Estimated by a model fitted to DFT

ML-r2SCAN+rVV10 gives BaGeF$_{6}$(01$\bar{1}$2) (R$\bar{3}$m) with a TaTe$_{2}$(20$\bar{1}$) (C2/m) overlayer (remark: this method failed a lab check: work of separation) a work per unit area to separate the interface into two free surfaces of 0.22 J/m^2.
ML-r2SCAN+rVV10 gives PtS(001) (P4$_{2}$/mmc) with a TiSe(10$\bar{1}$0) (P6$_{3}$/mmc) overlayer (remark: this method failed a lab check: work of separation) a work per unit area to separate the interface into two free surfaces of 1.87 J/m^2.
ML-r2SCAN+rVV10 gives YbHg(110) (Pm$\bar{3}$m) with a Sn(100) (I4$_{1}$/amd) overlayer a work per unit area to separate the interface into two free surfaces of 1.72 J/m^2.
ML-r2SCAN+rVV10 predicts that a ScAl₃(110) (Pm3̄m)/BaSnF₆(112̄0) (R3̄) junction (remark: this method failed a lab check: work of separation) has a work per unit area to separate the interface into two free surfaces of 1.25 J/m^2.
ML-r2SCAN+rVV10 predicts that MoSi$_{2}$(101) (I4/mmm) with a ZrH$_{2}$(101) (I4/mmm) overlayer has a work per unit area to separate the interface into two free surfaces of 2.6 J/m^2.
ML-r2SCAN+rVV10 predicts that LuNbO$_{4}$(010) (C2/c) with a Bi$_{2}$Ir$_{2}$O$_{7}$(100) (Fd$\bar{3}$m) overlayer (remark: this method failed a lab check: work of separation) has a work per unit area to separate the interface into two free surfaces of 1 J/m^2.
ML-r2SCAN+rVV10 predicts that Ag$_{2}$F(01$\bar{1}$1) (P$\bar{3}$m1) with a TiH$_{2}$(112) (I4/mmm) overlayer has a work per unit area to separate the interface into two free surfaces of 2.3 J/m^2.
ML-r2SCAN+rVV10 gives P4/mmm CoPt(100) on P6/mmm YGa2(10-11) a work per unit area to separate the interface into two free surfaces of 3.52 J/m^2.